Estimates from a network trained on simulations (not calculations)

ML-r2SCAN+U+rVV10 run on FrKMnBr4 (P21/m) finished: effective mass of a hole (m*h) = 2.1 m₀
ML-r2SCAN+rVV10 run on triclinic Si16H8S3 (No. 2) finished: effective mass of a hole (m*h) = 1.0 m₀
ML-r2SCAN+rVV10 run on cubic Na2Pb2Te3 (No. 217) finished: effective mass of a hole (m*h) = 0.8 m₀
ML-r2SCAN+rVV10 run on trigonal CsInCa2Cl8 (No. 147) finished: effective mass of a hole (m*h) = 7 m₀
ML-r²SCAN run on orthorhombic YC6N9 (No. 63) finished: effective mass of a hole (m*h) = 5 m₀
ML-r2SCAN+rVV10 run on Sr6CaHgBr16 (P-3) finished: effective mass of a hole (m*h) = 5 m₀
ML-r2SCAN+U run on triclinic NpFeSnTe2IrO10 (No. 2) finished: effective mass of a hole (m*h) = 13 m₀
ML-r²SCAN run on cubic Ra6Sr3Mg2Sc2Mo3O23 (No. 225) finished: effective mass of a hole (m*h) = 2.6 m₀